This document contains no calculations or measurements, only machine-learned estimates of what each named method would give. Some random noise has been added.

System: the Mo3Ge/Si(001) interface with a single Mn interstitial (remark: an idealized interface); functional: ML-r2SCAN; segregation energy (final minus initial energy as the dopant leaves the semiconductor interior for the best interface site): -2.4 eV.
Evaluating the segregation energy (best interface site versus semiconductor bulk, negative values favour pile-up) for an extra C atom between lattice sites in the interfacial region of NiSi2 (fluorite type)/Ge(111) (remark: an idealized interface) with ML-r2SCAN gives -1.7 eV.
For the best-site segregation energy (interface minus semiconductor interior) of the Yb (fcc)/SiGe(001) heterointerface hosting an interstitial S atom (remark: an idealized interface), ML-r2SCAN yields about -6.7 eV.
Q: What is the ML-r2SCAN interfacial dopant segregation energy for an interface between YSe (relaxed from COD 1538958) and SiGe(001) containing substitutional Sn (remark: an idealized interface)? A: about -0.4 eV.
The ML-r2SCAN number for the minimum segregation energy (interface minus semiconductor interior, at the most favourable site) of an interface between Sb (arsenic type) and Si(111) containing the C_Si substitutional defect (remark: an idealized interface) is about 0.0 eV.
Going by ML-r2SCAN, the segregation energy (final minus initial energy as the dopant leaves the semiconductor interior for the best interface site) for an interface between ScAs and Si(001) containing substitutional Se on the Si site (remark: an idealized interface) should be -2.0 eV.
Next is B at a site normally held by Ge at the junction of Ga and Ge(001) (remark: an idealized interface), where ML-r2SCAN puts the interface segregation energy (lowest-energy interface site minus semiconductor bulk site) at about -0.1 eV.
